Values estimated by a neural network for known or invented materials.

## tetragonal tribarium silicate (101) surface [I4/mcm, no. 140], from the bulk band edges
ML-r2SCAN results
ionization potential: 4.29 eV

## monoclinic tristrontium phosphate [C2/c, no. 15]
ML-r2SCAN results
predicted band gap: 6.01 eV

## tetragonal C4GeLa3 (001) surface [P4/nmm, no. 129]
ML-r2SCAN+rVV10 results
work function: 2.66 eV

## NiTe2/monolayer PtSe2 junction
ML-r2SCAN+rVV10 results
unrelaxed work of separation: 0.32 J/m²

## amorphous Y16Te70In14
ML-r2SCAN+rVV10 results
remark: a learned potential made the glass
Young's modulus: 27.0 GPa

## monoclinic Ac2O21P4Zr4 [C2/m, no. 12]
ML-HSE06 results
predicted band gap: 5.90 eV

## P-3m1 ZrSe2(0001) on R-3m CuGaO2(01-12)
ML-r2SCAN+rVV10 results
remark: this method failed a lab check
work of separation: 0.45 J/m²

## melt-quenched amorphous In45Ta27S28
ML-r2SCAN with HSE06's shift results
remark: a learned potential made the glass; this method failed a lab check
predicted Tauc gap: 1.51 eV

## β-Al0.5Ga1.5O3/β-Al1.25In0.5Ga0.25O3 on β-Al1.5Ga0.5O3(010)
an ML model of a dielectric-dependent hybrid + spin-orbit coupling results
remark: this method failed a lab check
electron barrier from the first layer into the second: -0.23 eV

## GaAs/GaP on Ge(110)
ML-HSE06 + spin-orbit coupling results
remark: this method failed a lab check
hole barrier from the first layer into the second: 0.33 eV

## TiO (001) [C2/m]/ThSiO4 (100) [I4_1/amd]
ML-r2SCAN+rVV10 with HSE06 band edges results
remark: this method failed a lab check
electron barrier: 1.66 eV

## tetragonal Ba5Ga2Te [I4/mcm, no. 140]
ML-r2SCAN results
predicted band gap: 0.00 eV

## Cu2O(GeO3) [P21/c]
ML-r2SCAN and HSE06 results
electronic permittivity: 3.90

## orthorhombic BCoGaW (120) surface [Pmn2_1, no. 31]
ML-r2SCAN+rVV10 results
work function: 4.76 eV

## orthorhombic B4NbSm (131) surface [Cmmm, no. 65]
ML-r2SCAN results
work function: 3.68 eV

## orthorhombic Cd2Sb3Ta [Cmc2_1, no. 36]
ML-r2SCAN results
predicted band gap: 0.40 eV

## KMgSb [P4/nmm]
ML-HSE06 results
predicted band gap: 1.82 eV

## tetragonal Au3Cu2Se10Sn2Tl3 (221) surface [P4/mbm, no. 127]
ML-r2SCAN results
surface energy: 0.24 J/m²

## cubic B7Cu3IO13 boracite
ML-HSE06 results
electronic permittivity: 3.70

## triclinic CoCu7Ga8O16 [P1, no. 1]
ML-r2SCAN results
electronic permittivity by r2SCAN: 5.80

## InP (001) with a NbIr3 overlayer
ML-r2SCAN with HSE06 band edges results
remark: this method failed a lab check
electron barrier: 0.41 eV

## tetragonal AlCo2Mg (103) surface [P4/mmm, no. 123]
ML-r2SCAN results
surface energy: 1.79 J/m²

## Pb0.5Ba0.5SnO3/PbGe0.5Ti0.5O3 heterojunction (substrate: SrZrO3(001))
an ML model of a dielectric-dependent hybrid + spin-orbit coupling results
remark: this method failed a lab check
hole barrier from the first layer into the second: -0.87 eV

## orthorhombic LaNa2O5V [Pna2_1, no. 33]
ML-PBEsol results
bulk modulus: 56 GPa